Machine-learning estimates, not calculations

α-alumina, Se_O–Sn_Al / ML-predicted DFT-HSE06 / binding energy of the complex (neutral pair from neutral constituents, positive means attraction): 0.45 eV
C (space group Fd-3m), B on C's site next to Si on C's site / ML-DFT-HSE06 / binding energy of the complex ((B_C-Si_C) (q = 0) from B_C (q = -1) + Si_C (q = 0) + h⁺, positive means attraction): 0.29 eV
polar orthorhombic hafnium oxide (space group Pca2_1), Sn_Hf–H_i / surrogate DFT-HSE06 / binding energy of the complex ((Sn_Hf-H_i) (q = -3) from Sn_Hf (q = -2) + H_i (q = -1), positive means attraction): 0.32 eV
4H-SiC (space group P63mc), Ru on Si's site next to a vacancy of Si / ML-DFT-HSE06 / binding energy of the complex ((Ru_Si-V_Si) (q = -2) from Ru_Si (q = -1) + V_Si (q = -1), positive means attraction): 1.18 eV
rutile tin dioxide, Ca_Sn–Na_i / estimated DFT-HSE06 / binding energy of the complex ((Ca_Sn-Na_i) (q = +1) from Ca_Sn (q = 0) + Na_i (q = +1), positive means attraction): 0.51 eV
gallium nitride, Hf_Ga–Cl_i / ML-predicted DFT-HSE06 / binding energy of the complex ((Hf_Ga-Cl_i) (q = 0) from Hf_Ga (q = +1) + Cl_i (q = -1), positive means attraction): 0.99 eV
beta-Ga2O3 (space group C2/m), In on Ga's site next to Re on Ga's site / ML-predicted DFT-HSE06 / binding energy of the complex ((In_Ga-Re_Ga) (q = +1) from In_Ga (q = 0) + Re_Ga (q = +1), positive means attraction): 0.01 eV
zinc-blende Si0.5Ge0.5, Ge_i–H_i, compositionally ordered alloy / estimated DFT-HSE06 / binding energy of the complex (Fermi level in the middle of the gap, positive means attraction): 1.54 eV
rhombohedral lanthanum aluminate, V_La–V_La / ML-estimated DFT-HSE06 / binding energy of the complex (neutral pair from neutral constituents, positive means attraction): 1.4 eV
silicon, Te_Si–Li_i / ML-estimated DFT-HSE06 / binding energy of the complex ((Te_Si-Li_i) (q = +1) from Te_Si (q = 0) + Li_i (q = +1), positive means attraction): 0.43 eV
aluminum nitride, B_Al–Sn_Al / ML-DFT-HSE06 / binding energy of the complex ((B_Al-Sn_Al) (q = +1) from B_Al (q = 0) + Sn_Al (q = +1), positive means attraction): 0.21 eV
low quartz (silica), P_O–N_i / surrogate DFT-HSE06 / binding energy of the complex (Fermi level at the valence band maximum, positive means attraction): 1.56 eV
baddeleyite (zirconia), C_O–Co_i / ML-estimated DFT-HSE06 / binding energy of the complex ((C_O-Co_i) (q = -1) from C_O (q = -2) + Co_i (q = +1), positive means attraction): 1.29 eV
hafnium silicate (space group I4_1/amd), B_Hf–Lu_Hf / estimated DFT-HSE06 / binding energy of the complex ((B_Hf-Lu_Hf) (q = -1) from B_Hf (q = 0) + Lu_Hf (q = -1), positive means attraction): 0.36 eV